Machine-learning estimates, not calculations

Within ML-HSE06, a Co interstitial beside substitutional As on the La sublattice in rhombohedral LaAlO3 is found to have a binding energy of the +4 complex of 0.21 eV.

The 1NN complex of substitutional La on the Ga site with C on the O sublattice in β-Ga2O3 was studied in ML-predicted HSE06 (remark: shallow levels aren't counted), where its E(-1/-2) − E_VBM equals 3.95 eV.

In occupying one Hf site in the first coordination shell of Nb on the Hf sublattice in HfO2 [Pca21] was studied in ML-HSE06 (remark: shallow levels aren't counted), where its CBM-referenced depth of ε(0/-1) equals 2.05 eV.

Within estimated HSE06, silver at a carbon site paired with selenium in place of one carbon atom in diamond is found to have a binding energy (positive if they attract) (Fermi level at the valence band's top) of 1.68 eV.

Li in place of one Ga atom next to a Cr interstitial in wurtzite GaN [P63mc] was studied in ML-HSE06, where its binding energy at E_F = mid-gap equals 3.44 eV.

Y in place of one Zr atom next to a Cl interstitial in monoclinic ZrO2 [P21/c] was studied in ML-estimated HSE06 (remark: shallow levels aren't counted), where its thermodynamic +2/+1 level above the valence band equals 0.52 eV.

Ba occupying one Cu site with an interstitial F atom as its nearest neighbour in cuprite Cu2O was studied in ML-estimated HSE06, where its binding energy (Fermi level at the valence band's top) equals 0.61 eV.

Within ML-HSE06, Ge atom at an interstitial site carrying total charge +2 in SnO2 [P42/mnm] (rutile) is found to have a migration barrier of 1.11 eV.

Interstitial Ta atoms, q = +5 in zinc-blende CdTe was studied in surrogate r2SCAN, where its migration barrier equals 1.6 eV.

A beryllium interstitial beside substitutional oxygen on the carbon sublattice in 4H-SiC was studied in ML-estimated HSE06, where its binding energy (positive if they attract) (O_C(0) + Be_i(0) → O_C–Be_i(0)) equals 1.34 eV.

A nearest-neighbor pair of an extra, interstitial Fe atom and Zn at a Sc site in cubic Sc2O3 [Ia-3] was studied in ML-predicted HSE06 (remark: shallow levels aren't counted), where its +3/+2 charge-state transition energy above the VBM equals 0.2 eV.

The nearest-neighbour configuration of Be at a site normally held by Al and one O atom in an interstitial position in α-Al2O3 was studied in estimated HSE06, where its complex binding energy, Be_Al(0) + O_i(+1) → Be_Al–O_i(+1) equals 1.53 eV.

Be on Ti's site next to interstitial vanadium (V, which isn't a vacancy) in rutile TiO2 [P42/mnm] was studied in surrogate HSE (remark: shallow levels aren't counted), where its (−1/−2) level relative to the valence band maximum equals 3.21 eV.

The 1NN complex of the C_Si substitutional defect with an extra Mn atom between lattice sites in diamond cubic Si was studied in ML-HSE06, where its binding energy (positive if they attract) (Fermi level at the valence band's top) equals -0.09 eV.

Si on S's site next to interstitial Ni in zinc-blende ZnS [F-43m] was studied in surrogate HSE06, where its binding energy (positive if they attract) (Si_S(0) + Ni_i(+1) → Si_S–Ni_i(+1)) equals 1.05 eV.

A complex of F on the As site and Mg in place of one Ga atom in ZB GaAs was studied in estimated HSE06, where its defect-pair binding energy for F_As(+2) + Mg_Ga(-1) → F_As–Mg_Ga(+1) equals 1.55 eV.

Within surrogate HSE06, a complex of Re replacing a La atom and Y replacing a La atom in hexagonal La2O3 [P-3m1] (remark: shallow levels aren't counted) is found to have a location of ε(+2/+1) above the valence band edge of 3.2 eV.

Within ML-predicted HSE06, a complex of Ge substituting for Al and In substituting for Al at nearest-neighbour separation in zinc-blende AlAs is found to have a binding energy, neutral complex from neutral partners of 0.02 eV.

A nearest-neighbor pair of Ge at a Si site and a F_O substitution in ZrSiO4 [I41/amd] was studied in surrogate HSE06 (remark: shallow levels aren't counted), where its transition level above valence band (+2/+1) equals 0.01 eV.

A nearest-neighbor pair of a Mn atom occupying a Hf site and a K_Zr substitution in HfZrO4 [Pc] (an ordered alloy) was studied in estimated HSE06, where its binding energy (positive if they attract) (K_Zr(0) + Mn_Hf(0) → K_Zr–Mn_Hf(0)) equals 1.03 eV.

In occupying one Si site as a nearest neighbour of one Cu atom in an interstitial position in HfSiO4 [I41/amd] was studied in ML-HSE06, where its binding energy (positive if they attract) (between neutral defects) equals 6.19 eV.

The nearest-neighbour configuration of substitutional Sb on the Ge site and an interstitial Ni atom in rutile GeO2 [P42/mnm] was studied in ML-predicted HSE06 (remark: shallow levels aren't counted), where its charge transition level (+3/+2) below the conduction band minimum equals 2.36 eV.

Lanthanum in place of one titanium atom next to a Fe_i interstitial in tetragonal SrTiO3 was studied in ML-HSE06 (remark: shallow levels aren't counted), where its transition level above valence band (+4/+3) equals 0.37 eV.

Within ML-estimated HSE06, Al on In's site next to S on O's site in bixbyite In2O3 [Ia-3] (remark: shallow levels aren't counted) is found to have a +2/0 level below the conduction band minimum of 0.85 eV.

K on In's site next to Mn on Zn's site in InGaZnO4 [P2/m] (an ordered alloy) was studied in surrogate HSE06, where its binding energy of the complex formed via K_In(-2) + Mn_Zn(+1) → K_In–Mn_Zn(-1) equals 0.87 eV.

Within ML-estimated HSE06, P on Mg's site next to interstitial Na in rock-salt MgO (remark: shallow levels aren't counted) is found to have a position of the -1/-2 level above the VBM of 6.29 eV.

Within estimated HSE06, the Cl-on-Sb substitution as a nearest neighbour of a vacancy on the Ga sublattice in zinc-blende GaSb is found to have a complex binding energy for total charge -1 of 2.01 eV.

The N_P-V_P complex in cubic InP [F-43m] was studied in surrogate HSE06, where its binding energy with the Fermi level at the conduction band's bottom equals 0.16 eV.

A copper atom at an interstitial site next to interstitial nickel in h-BN [P63/mmc] was studied in estimated HSE06, where its binding energy with the Fermi level at the conduction band's bottom equals 1.42 eV.

Within surrogate r2SCAN, Re(i), q = +3 in ZnTe (zinc-blende) is found to have a migration energy of 1.33 eV.